These calculated values have been blurred a little, so none is exact

| Crystal | Symmetry | Case | Functional | Remark | Result |
|---|---|---|---|---|---|
| alpha-quartz silicon(IV) oxide | - | nearest-neighbor Mg_Si–H_i pair | approximate HSE06 hybrid DFT | Mg_Si–H_i(-3) is lower with its parts further apart; the host may rearrange around Mg_Si–H_i(-3); Mg_Si–H_i(-3) may not be converged | transition level above valence band (-1/-3) 7.94 eV |
| InGaZnO4 (indium gallium zinc oxide) | P2/m | nearest-neighbor F_O–Li_Zn pair, ordered alloy structure | approximate HSE06 hybrid DFT | - | transition level above valence band (+2/+1) -0.19 eV |
| monoclinic zirconium(IV) oxide | P21/c | nearest-neighbor Hf_Zr–V_Zr pair | approximate HSE06 hybrid DFT | the host may rearrange around Hf_Zr–v_Zr(0); Hf_Zr–v_Zr can rearrange into a lower defect; the host may rearrange around v_Zr(0); v_Zr can rearrange into a lower defect | binding energy (positive if they attract) (Hf_Zr(0) + v_Zr(0) → Hf_Zr–v_Zr(0)) -0.1 eV |
| α-Al2O3 | R-3c | C on Al's site next to a vacancy of Al | approximate HSE06 hybrid DFT | v_Al(+2) can rearrange into a lower defect; the host may rearrange around v_Al(+2); v_Al can rearrange into a lower defect | binding energy (positive if they attract) (C_Al(+1) + v_Al(+2) → C_Al–v_Al(+3)) 0.76 eV |
| Ni (nickel) | - | F hopping between interstitial positions | approximate r2SCAN meta-GGA | - | migration barrier (in all three dimensions) 0.88 eV |
| Si (elemental silicon) | - | nearest-neighbor C_Si–Cu_i pair | approximate HSE06 hybrid DFT | the host may rearrange around C_Si–Cu_i(-1) | transition level above valence band (+1/-1) 0.89 eV |
| HfO2 (hafnium(IV) oxide) | P21/c | V_Hf-mediated Al_Hf diffusion, monoclinic, -5 charge state | approximate r2SCAN meta-GGA | The guest and the vacancy have formal charges of one sign, so they may repel, and be kept together only by the definition | migration barrier (along [0 0 1]) 2.33 eV |
| tetragonal SrTiO3 | I4/mcm | F on O's site next to a vacancy of Ti | approximate HSE06 hybrid DFT | sensitive to the host's soft mode; the perfect host can distort, which the reference lacks; F_O–v_Ti can rearrange into a lower defect; v_Ti can rearrange into a lower defect | binding energy (positive if they attract) (Fermi level at mid-gap) 0.76 eV |
| HfZrO4 (hafnium zirconate) | Pc | nearest-neighbor La_Hf–Ta_Hf pair, ordered alloy structure | approximate HSE06 hybrid DFT | the host may rearrange around La_Hf–Ta_Hf(+2); the host may rearrange around La_Hf(+1) | binding energy (positive if they attract) (La_Hf(+1) + Ta_Hf(+1) → La_Hf–Ta_Hf(+2)) 0.21 eV |
| beta-Ga2O3 | C2/m | Ca on Ga's site next to a vacancy of O | approximate HSE06 hybrid DFT | - | binding energy (positive if they attract) (Ca_Ga(+1) + v_O(+2) → Ca_Ga–v_O(+3)) 0.14 eV |
| hexagonal lanthanum sesquioxide | - | nearest-neighbor V_La–V_O pair | approximate HSE06 hybrid DFT | the host may rearrange around v_La–v_O(0); the host may rearrange around v_La(0) | binding energy (positive if they attract) (between neutral defects) 6.57 eV |
| 4H-carborundum | - | nearest-neighbor S_C–V_C pair | approximate HSE06 hybrid DFT | - | transition level above valence band (+3/+2) -0.02 eV |